Machine-learning estimates, not calculations

With surrogate r2SCAN+rVV10, we obtain for the cubic ZnS(100)/cubic AlP(110) interface a work of separation of 1.3 J m-2.
With surrogate r2SCAN+rVV10, we obtain for the monoclinic Ni<sub>3</sub>Sn<sub>4</sub>(100)/full-Heusler Co<sub>2</sub>FeAl(111) interface a work of separation of 3.63 J m-2.
With surrogate r2SCAN+rVV10, we obtain for the cubic perovskite RbGeI<sub>3</sub>(100)/orthorhombic CuSbS<sub>2</sub>(001) interface a work of separation of 0.32 J m-2.
With surrogate r2SCAN+rVV10, we obtain for the tetragonal TaRu(101)/hexagonal Hf<sub>5</sub>Si<sub>3</sub>(10-10) interface a work of separation of 4.68 J m-2.
Calculations on the cubic RuSi(100)/tetragonal Ga<sub>2</sub>AsP(112) [zincblende (110)] interface with surrogate r2SCAN+rVV10 yield a work of separation of 1.83 J m-2.
Calculations on the triclinic Fe<sub>3</sub>Al<sub>2</sub>Si<sub>3</sub>(001)/orthorhombic RuGa<sub>2</sub>(001) interface with surrogate r2SCAN+rVV10 yield a work of separation of 3.21 J m-2.
With surrogate r2SCAN+rVV10, we obtain for P4/mcc NbTe4(111) on P-6m2 TaN(10-10) a work of separation of 0.5 J m-2.
With surrogate r2SCAN+rVV10, we obtain for the tetragonal Nb<sub>4</sub>N<sub>5</sub>(100)/cubic LuPd(100) interface a work of separation of 3.62 J m-2.
Calculations on the trigonal SnSe<sub>2</sub>(0001)/cubic BP(111)B interface with surrogate r2SCAN+rVV10 yield a work of separation of 0.76 J m-2.
With surrogate r2SCAN+rVV10, we obtain for the L12 ThRh<sub>3</sub>(100)/cubic Fe(100) interface a work of separation of 5.52 J m-2.
With surrogate r2SCAN+rVV10, we obtain for Ce(001) on SiO2(100) (rutile structure) (remark: this method failed a lab check: a work of adhesion's change between two substrates) a work of separation of 1.13 J m-2.
With surrogate r2SCAN+rVV10, we obtain for the rhombohedral Sb(0001)/pyrochlore Bi<sub>2</sub>Ir<sub>2</sub>O<sub>7</sub>(100) interface a work of separation of 0.59 J m-2.
With surrogate r2SCAN+rVV10, we obtain for P4/nmm AgLaOS(001) on P-4m2 Ga2AsP(100) [zincblende (110)] a work of separation of 1.03 J m-2.
Calculations on the tetragonal Cr<sub>5</sub>B<sub>3</sub>(112)/emplectite BiCuS<sub>2</sub>(001) interface with surrogate r2SCAN+rVV10 (remark: this method failed a lab check: work of separation) yield a work of separation of 3.15 J m-2.
With surrogate r2SCAN+rVV10, we obtain for the tetragonal TiAl(101)/cubic ZrO<sub>2</sub>(110) interface (remark: this method failed a lab check: work of separation) a work of separation of 1.93 J m-2.
Calculations on Nb(110)/WO<sub>2</sub>(111) (tugarinovite structure) with surrogate r2SCAN+rVV10 (remark: this method has passed no lab check, and failed one on pairs that react) yield a work of separation of 3.11 J m-2.
Calculations on P-3m1 Co2AlSi2(0001) on Fd-3m YNi2(111) with surrogate r2SCAN+rVV10 yield a work of separation of 3.39 J m-2.
Calculations on the hexagonal WC(11-20)/hexagonal Hf(0001) interface with surrogate r2SCAN+rVV10 yield a work of separation of 5.04 J m-2.
With surrogate r2SCAN+rVV10, we obtain for the cubic LaRh<sub>2</sub>(111)/cubic HoTl(111) interface a work of separation of 3.08 J m-2.
Calculations on the rhombohedral Ni<sub>3</sub>C(10-14)/cubic TaC(100) interface with surrogate r2SCAN+rVV10 yield a work of separation of 3.49 J m-2.
With surrogate r2SCAN+rVV10, we obtain for the TiAl3-type NbGa<sub>3</sub>(101)/cubic CuI(110) interface (remark: this method failed a lab check: work of separation) a work of separation of 1.11 J m-2.
Calculations on P213 CoSi(100) on Fm-3m ScSe(100) with surrogate r2SCAN+rVV10 yield a work of separation of 1.93 J m-2.
Calculations on the tetragonal TiAl(110)/cubic NbN(100) interface with surrogate r2SCAN+rVV10 yield a work of separation of 2.41 J m-2.
Calculations on the face-centered cubic Ag(100)/cubic AlP(100) interface with surrogate r2SCAN+rVV10 (remark: this method failed a lab check: work of separation) yield a work of separation of 1.34 J m-2.
With surrogate r2SCAN+rVV10, we obtain for the tetragonal MnIr(112)/body-centered cubic K(110) interface a work of separation of 1.41 J m-2.
Calculations on the hexagonal Zr(0001)/trigonal Sc<sub>2</sub>C(01-11) interface with surrogate r2SCAN+rVV10 yield a work of separation of 2.7 J m-2.
With surrogate r2SCAN+rVV10, we obtain for the body-centered cubic Na(100)/cubic Ir(100) interface a work of separation of 2.09 J m-2.
Calculations on P63/mmc InSe(0001) on P-3m1 Ba3MgNb2O9(11-20) with surrogate r2SCAN+rVV10 yield a work of separation of 0.38 J m-2.
With surrogate r2SCAN+rVV10, we obtain for Pnma ZrPtGe(101) on Fm-3m Al(110) a work of separation of 2.66 J m-2.
With surrogate r2SCAN+rVV10, we obtain for Fm-3m Au(111) on I-42d ZnSiAs2(110) (remark: this method failed a lab check: work of separation) a work of separation of 1.36 J m-2.
Calculations on Pm-3m VIr3(110) on Pm-3n Nb3Au(110) with surrogate r2SCAN+rVV10 yield a work of separation of 6.38 J m-2.
Calculations on the orthorhombic NiGe(101)/rhombohedral Y<sub>6</sub>WO<sub>12</sub>(11-20) interface with surrogate r2SCAN+rVV10 (remark: this method failed a lab check: work of separation) yield a work of separation of 1.08 J m-2.